compound & symmetry & functional & incompressibility [GPa] \\
\hline
Pt6AuIn & P4/mmm & ML-r2SCAN & 229 \\
TiCu4Zn & F-43m & ML-PBEsol & 160 \\
In2Cd3Cl8 & C2/m, no. 12 & ML-r2SCAN & 15.4 \\
MgSeS3 & P63, no. 173 & ML-r2SCAN+rVV10 & 28.6 \\
B2NiSi6 & Imm2 & ML-r2SCAN & 135 \\
GaNiZn4 & P63/m & ML-r2SCAN & 113 \\
Mo2WCsO8 & R-3, no. 148 & ML-r2SCAN+U & 28.1 \\
BiSrAs2 & P21/m, no. 11 & ML-r2SCAN+rVV10 & 44.6 \\
Hf3ScC4 & R-3, no. 148 & ML-r2SCAN & 221 \\
Sn3Y8Te4Se & R-3m, no. 166 & ML-r2SCAN+rVV10 & 64 \\
C9H10Br3NO & P-1, no. 2 & ML-r2SCAN+rVV10 & 12.5 \\
AlSeHI & P3m1, no. 156 & ML-r2SCAN+rVV10 & 19.6 \\
HfScSi2 & P21/m, no. 11 & ML-r2SCAN & 129 \\
Sn3UPm & Pmmn, no. 59 & ML-r2SCAN & 64 \\
Au4Pt3Ti2 & C2/m, no. 12 & ML-r2SCAN & 196 \\
Mn8O21 & P-1, no. 2 & ML-r2SCAN & 53 \\
AlMnPt2 & C2/m, no. 12 & ML-PBEsol & 190 \\
Al2In4Si2Ni7 & Pmm2 & ML-r2SCAN & 131 \\
InAg3As6Au11 & P4/mmm, no. 123 & ML-r2SCAN & 100 \\
W6Mo3Co15V10Ti12 & Pm, no. 6 & ML-r2SCAN & 205 \\
Bi2Zr4AsGe & P-3m1, no. 164 & ML-r2SCAN & 104 \\
La8As4Y3S & R-3m, no. 166 & ML-r2SCAN+rVV10 & 48.1 \\
Fe2Ni2OTe3 & P-4m2, no. 115 & ML-r2SCAN & 47.3 \\
Pd5Pt2Mg4 & P2/m, no. 10 & ML-r2SCAN & 128 \\